Estimates for ideal, clean interfaces

[ML-r2SCAN+rVV10] Cmcm ScGe2(010) on P21/c LaTaO4(001) (remark: this method failed a lab check: work of separation): work of separation = 1.4 J/m²
[ML-r2SCAN+rVV10] cubic Nb(100) on an orthorhombic Y3TaO7(010) substrate (remark: this method failed a lab check: work of separation): work of separation = 1.5 J/m²
[ML-r2SCAN+rVV10] tetragonal MnPt(001) on a cubic CaF2(110) substrate (remark: this method failed a lab check: work of separation): work of separation = 0.9 J/m²
[ML-r2SCAN+rVV10] hexagonal Nb3S4(10-10) on a tetragonal CuAlSe2(110) substrate (remark: this method failed a lab check: work of separation): work of separation = 0.9 J/m²
[ML-r2SCAN+rVV10] hexagonal VB2(10-11) on a tetragonal WSi2(101) substrate: work of separation = 2.8 J/m²
[ML-r2SCAN+rVV10] hexagonal Zr(0001) on a monoclinic CoGe(110) substrate: work of separation = 4.2 J/m²
[ML-r2SCAN+rVV10] I4/mmm TiAl3(112) on Fm-3m ScSb(100): work of separation = 1.6 J/m²
[ML-r2SCAN+rVV10] cubic TiW(100) [bcc (100)] on a cubic Mo3Si(100) substrate: work of separation = 4.7 J/m²
[ML-r2SCAN+rVV10] orthorhombic Ge2ON2(110) on an orthorhombic InPO4(011) substrate: work of separation = 1.6 J/m²
[ML-r2SCAN+rVV10] InSe(0001) [P-6m2] on a cubic Rb2TeCl6(111) substrate: work of separation = 0.2 J/m²
[ML-r2SCAN+rVV10] tetragonal NbGa3(101) on an orthorhombic Cu2GeTe3(121) substrate: work of separation = 1.9 J/m²
[ML-r2SCAN+rVV10] cubic ZrRh3(100) on a cubic NbIr3(111) substrate: work of separation = 4.8 J/m²
[ML-r2SCAN+rVV10] Pnnm CuSe2(001) on I4/m CsAgO(100) (remark: this method failed a lab check: work of separation): work of separation = 0.5 J/m²
[ML-r2SCAN+rVV10] Pm-3m VRh3(110) on Fm-3m ThO2(110) (remark: this method failed a lab check: work of separation): work of separation = 2.4 J/m²
[ML-r2SCAN+rVV10] cubic CdO(100) on a cubic Bi4Ge3O12(100) substrate: work of separation = 0.5 J/m²
[ML-r2SCAN+rVV10] cubic MgCu2(100) on a monoclinic TaTe2(20-1) substrate: work of separation = 1.2 J/m²
[ML-r2SCAN+rVV10] Rh(001) deposited on PbWO4(001) (remark: this method failed a lab check: a work of adhesion's change between two substrates): work of separation = 1.2 J/m²
[ML-r2SCAN+rVV10] R-3m YOF(01-12) on C2/m Lu2Si2O7(110): work of separation = 1.5 J/m²
[ML-r2SCAN+rVV10] tetragonal YB4(001) on a cubic ZrN(100) substrate: work of separation = 2.5 J/m²
[ML-r2SCAN+rVV10] monoclinic Co2Al9(001) on a trigonal HfS2(0001) substrate (remark: this method failed a lab check: work of separation): work of separation = 0.8 J/m²
[ML-r2SCAN+rVV10] cubic PtIn2(111) on a hexagonal Ti3AlC2(0001) substrate: work of separation = 2.9 J/m²
[ML-r2SCAN+rVV10] tetragonal TiSb2(110) on an orthorhombic BeSiN2(100) substrate (remark: this method failed a lab check: work of separation): work of separation = 1.8 J/m²
[ML-r2SCAN+rVV10] Pm-3m SrTiO3(110) on Pm-3m Ca3BiN(110): work of separation = 0.9 J/m²
[ML-r2SCAN+rVV10] cubic Cu(110) on a cubic NbRh3(110) substrate: work of separation = 3.8 J/m²
[ML-r2SCAN+rVV10] cubic FeCo(110) on a monoclinic ZnWO4(010) substrate (remark: this method failed a lab check: work of separation): work of separation = 1.3 J/m²
[ML-r2SCAN+rVV10] tetragonal Ba2CaWO6(001) on a tetragonal Sr2ZnN2(001) substrate: work of separation = 1.1 J/m²
[ML-r2SCAN+rVV10] Pmmn Ag3Sn(001) on Fm-3m KBr(100) (remark: this method failed a lab check: work of separation): work of separation = 0.3 J/m²
[ML-r2SCAN+rVV10] hexagonal C(0001) on a tetragonal TiH2(101) substrate: work of separation = 0.5 J/m²
[ML-r2SCAN+rVV10] cubic InSb(110) on a cubic GaP(110) substrate: work of separation = 0.9 J/m²
[ML-r2SCAN+rVV10] cubic HoS(100) on an orthorhombic Cu2MgSiS4(010) substrate (remark: this method failed a lab check: work of separation): work of separation = 0.8 J/m²
[ML-r2SCAN+rVV10] cubic ScB12(110) on a trigonal Ta2C(0001) substrate: work of separation = 5.1 J/m²
[ML-r2SCAN+rVV10] cubic KTaO3(110) on a monoclinic LaTaO4(100) substrate: work of separation = 1.3 J/m²